ML estimates for real and hypothetical materials (not calculations).

Formula  Symmetry  System  Theory  Remark  Result
RbTa2SbO8  P2/c  interstitial H  an ML model of the study of a defect (r2SCAN, against HSE06's band edges, with one trapped carrier's self-interaction removed)  further charges may be stable  defect formation energy at mid-gap under the most favorable growth conditions -0.1 eV
In3PO4  P63  Cl on O's site, in the growth that favours it most  ML-r2SCAN with HSE06 band edges  further charges may be stable  formation energy for E_F in the middle of the band gap 1.9 eV
Ge1 In2 Se1  No. 122  Mg interstitial (Mg_i), in the growth that favours it most  ML-r2SCAN+rVV10 with HSE06 band edges  further charges may be stable  formation energy for E_F in the middle of the band gap 0.9 eV
Cd3ZnTe4  P-43m  Li on Cd's site, in the growth that favours it most  ML-r2SCAN+rVV10 with HSE06 band edges  further charges may be stable  formation energy for E_F in the middle of the band gap 0.1 eV
alpha-LiAlSi2O6  -  substitutional Co impurity at the Li site (Co_Li), in the growth that favours it most  ML-r2SCAN with HSE06 band edges  further charges may be stable  formation energy for E_F in the middle of the band gap 1.1 eV
Ag1 Cd1 Cu1 Ge1 Se4  No. 82  substitutional Sb impurity at the Ge site (Sb_Ge), in the growth that favours it most  ML-r2SCAN+rVV10 with HSE06 band edges  further charges may be stable  formation energy for E_F in the middle of the band gap 0.9 eV
Te2 Tl1 Tm1  No. 166  Te vacancy (V_Te), in the growth that favours it most  ML-r2SCAN with HSE06 band edges  further charges may be stable  formation energy for E_F in the middle of the band gap 2.6 eV
Nb1 Rb3 S4  No. 215  substitutional Cl impurity at the S site (Cl_S), in the growth that favours it most  ML-r2SCAN+rVV10 with HSE06 band edges  further charges may be stable  formation energy for E_F in the middle of the band gap 1.0 eV
As1 Se3 Si1  No. 148  Se vacancy (V_Se), in the growth that favours it most  ML-r2SCAN+rVV10 with HSE06 band edges  further charges may be stable  formation energy for E_F in the middle of the band gap 1.3 eV
SrHgSe2  Pmc21  Hg on Se's site, in the growth that favours it most  ML-r2SCAN+rVV10 with HSE06 band edges  further charges may be stable  formation energy for E_F in the middle of the band gap 0.8 eV
Hf3 O8 Si1  No. 121  substitutional N impurity at the O site (N_O), in the growth that favours it most  ML-r2SCAN with HSE06 band edges  further charges may be stable  formation energy for E_F in the middle of the band gap 1.0 eV
In2 O5 Sn1  No. 63  substitutional Cl impurity at the O site (Cl_O), in the growth that favours it most  ML-r2SCAN with HSE06 band edges  further charges may be stable  formation energy for E_F in the middle of the band gap -0.2 eV
ZnGeAsP  Cc  Al on Ge's site, in the growth that favours it most  ML-r2SCAN with HSE06 band edges  further charges may be stable  formation energy for E_F in the middle of the band gap -0.2 eV
Cd2 Hg1 S3  No. 9  substitutional Ni impurity at the Hg site (Ni_Hg)  an ML model of the study of a defect (r2SCAN+rVV10, against HSE06's band edges)  further charges may be stable  defect formation energy at mid-gap under the most favorable growth conditions 0.6 eV
Ca1 Ge1 O3  No. 2  substitutional F impurity at the O site (F_O), in the growth that favours it most  ML-r2SCAN with HSE06 band edges  further charges may be stable  formation energy for E_F in the middle of the band gap 0.5 eV
As4 S3 Te3  No. 8  S vacancy (V_S), in the growth that favours it most  ML-r2SCAN with HSE06 band edges  further charges may be stable  formation energy for E_F in the middle of the band gap 0.8 eV